Estimates, from a fitted model

ML-estimated total thermal conductivity [W/(m K)]
Ba₀.₄₂La₀.₀₀₁F₂.₅₈ (Fm3̄m) is 1.13
Ce₃Sb₄P₃Se₆S₉ is 0.92
NdNiAu is 14.6
Cu₈SnS₆ is 0.96
Tl₂SbF₅ is 0.67
VOBr₃ (C2) is 0.88
Cu₇P₆Se₁₃ (R3) is 1.77
SH₄H₂VO₄ (I4̄2d) is 1.58
AgMgBi is 12.7
Ca₁.₀₀₈Mg₀.₉₈₄Fe₀.₀₀₅Zn₀.₀₀₂₈Mn₀.₀₀₀₂C₂O₆ is 5.6
Mg₂Ge₀.₈₂Si₀.₁₈ is 3.94
Nb₀.₈₆Ti₀.₁₄S₂ is 3.82
Pr3GaO6 is 2.52
Cs3Ba2VSe6 is 0.55
Rb₄TlF₇ is 1.03
Se₀.₉₅O₀.₀₅ is 1.03